Estimated by a model fitted to DFT

Within ML-predicted r2SCAN meta-GGA, vanadium diffusing interstitially in 3C-silicon carbide (q = +3) is found to have a migration barrier of 2.97 eV.

Within estimated HSE06 hybrid DFT, bismuth diffusing interstitially in tetragonal zirconium dioxide (q = +3) is found to have a migration barrier of 1.95 eV.